Approximate values from a learned model for known or invented materials (not calculations):

We ran ML-hybrid DFT (HSE06) on a carbon atom occupying a sulfur lattice site in LaHS [P6₃/mmc] (remark: further charges may be stable) and found that its (0/−) charge transition level above the VBM is 1.92 eV.
When selenium on the zinc site in Zn₃SrSe₄ [I-42m] is calculated with ML-hybrid DFT (HSE06) (remark: further charges may be stable), the (0/−) charge transition level above the VBM is 1.44 eV.
We ran ML-r2SCAN with HSE06 band edges on a magnesium atom occupying a gallium lattice site in GaY₃S₆ [Cmc2₁] (remark: further charges may be stable) and found that its (0/−) charge transition level above the VBM is 0.43 eV.
We ran ML-r2SCAN with HSE06 band edges on Te on Ge's site in Mg2GeS4 [Pnma] (remark: further charges may be stable) and found that its (0/−) charge transition level above the VBM is 2.66 eV.
When interstitial nitrogen in Al₄YN₅ [C2] is calculated with ML-r2SCAN with HSE06 band edges (remark: further charges may be stable), the (0/−) charge transition level above the VBM is 2.15 eV.
When a rhodium atom occupying a scandium lattice site in Sc₄Ba₃O₉ [R-3m] is calculated with ML-DD-RSH-CAM (remark: further charges may be stable), the (0/−) charge transition level above the VBM is 4.16 eV.
When an interstitial hydrogen atom in Li₂O₂ (dilithium peroxide) [C2/m] is calculated with ML-hybrid DFT (HSE06) (remark: further charges may be stable), the (0/−) charge transition level above the VBM is 1.70 eV.
When a carbon atom occupying a phosphorus lattice site in chalcopyrite magnesium germanium diphosphide is calculated with ML-hybrid DFT (HSE06) (remark: further charges may be stable), the (0/−) charge transition level above the VBM is 0.23 eV.
When N on O's site in SrSc2(SeO3)4 [P-1] is calculated with ML-r2SCAN with HSE06 band edges (remark: further charges may be stable), the (0/−) charge transition level above the VBM is 1.96 eV.
We ran ML-hybrid DFT (HSE06) on interstitial H in MgTiO3 [R-3] (remark: further charges may be stable) and found that its (0/−) charge transition level above the VBM is 4.74 eV.
When a carbon atom occupying an oxygen lattice site in BaGeSi₃O₉ [P-6c2] is calculated with ML-r2SCAN with HSE06 band edges (remark: further charges may be stable), the (0/−) charge transition level above the VBM is 3.17 eV.
When a carbon atom occupying an arsenic lattice site in BiIr₂Ti₂As [Pm] is calculated with ML-DD-RSH-CAM (remark: further charges may be stable), the (0/−) charge transition level above the VBM is 0.22 eV.
We ran ML-r2SCAN with HSE06 band edges on a silicon atom occupying a hafnium lattice site in Hf₃Y₄O₁₂ [P-1] (remark: further charges may be stable) and found that its (0/−) charge transition level above the VBM is 5.16 eV.
When a copper atom occupying a magnesium lattice site in MgGeN₂ (magnesium germanium nitride) [I-42d] is calculated with ML-DD-RSH-CAM (remark: further charges may be stable), the (0/−) charge transition level above the VBM is 3.08 eV.
We ran ML-r2SCAN with HSE06 band edges on a potassium atom occupying a barium lattice site in Ba₅Si₂N₆ [P2₁2₁2₁] (remark: further charges may be stable) and found that its (0/−) charge transition level above the VBM is 0.57 eV.
We ran ML-DD-RSH-CAM on a lithium atom occupying a strontium lattice site in SrAu₂Se₃ [Cc] (remark: further charges may be stable) and found that its (0/−) charge transition level above the VBM is 0.06 eV.